ML-r2SCAN+rVV10 predicts that Tl$_2$PtSe$_2$ (Pbam) has a bulk modulus of 37.0 GPa.